Estimated by a model fitted to DFT

Formula; Functional; Remark; Ideal work of separation [J m⁻²]
Ce(111) on top of HfGeO4(112); estimated r²SCAN+rVV10; this method failed a lab check: a work of adhesion's change between two substrates; 3
trigonal Pr2O2Se(0001) deposited on cubic GeTe(111); estimated r²SCAN+rVV10; -; 0.7